compound; symmetry; theory; absorption of a small sphere in water (400 to 700 nm) [μm²/μm³]
La4RuMg3; P4/mmm; ML-r2SCAN; 18.4
Y5CoZn4; P21/c; ML-r2SCAN; 17.3
Zr6N5; C2/m; ML-r2SCAN; 22.3
Sr7LuScSiGe6; I4/mmm; ML-r2SCAN; 15.2
HfAuSr2; P4/mmm; ML-r2SCAN; 31.0
SrSm3Ru; P3m1; ML-r2SCAN; 19.3
La3Sc9Ni2Pd4; P6/mmm; ML-r2SCAN; 20.2
Sc2Ir2Si; C2/c; ML-r2SCAN; 13.5
CuOsB2; Pnma; ML-r2SCAN; 12.6
Pt8S; I4/mmm; ML-r2SCAN; 11.4
SrMgCu2Au4; I-4m2; ML-r2SCAN; 23.4
BaBi2CaRh; P4/mmm; ML-r2SCAN; 17.9
Mo2SiC; P63/mmc; ML-r2SCAN; 14.8
Ga6Ge4Rh9C9; P4/mmm; ML-r2SCAN; 13.7
Au7In2Ga2; C2/m; ML-r2SCAN; 13.7
YAg2Sn2; Cmcm; ML-r2SCAN; 16.1
Hf3AlCu3Sn; P4/mmm; ML-r2SCAN; 14.7
Hf5Al6Zn14Cu; R3m; ML-r2SCAN; 11.2
Sr4Zn2N; I4/mmm; ML-r2SCAN+rVV10; 29.6
Fe2Rh3Ge5; Ibam; ML-r2SCAN; 12.8
CeZnNi5Ge3B4; P-6m2; ML-r2SCAN; 14.9
GdTi4Co6NiGe7; P-3m1; ML-r2SCAN; 10.4
CuRu4Sn3; P4/mmm; ML-r2SCAN; 14.8
La2CoGa3; P63/mmc; ML-r2SCAN; 11.6
BaY15; P4/mmm; ML-r2SCAN; 23.4
YMgZnPt; F-43m; ML-r2SCAN; 29.0
Pd6Ga2C; Fm-3m; ML-r2SCAN; 16.4
Nb5VW6; P312; ML-r2SCAN; 11.9
Ba6Ni3H2C16N5; C2/m; ML-r2SCAN; 12.2
LaHf19Al21P4Rh4; P63mc; ML-r2SCAN; 13.0
La2Pd3CuGe4; P-4m2; ML-r2SCAN; 22.8
HoRu2Si2; P4mm; ML-r2SCAN; 17.6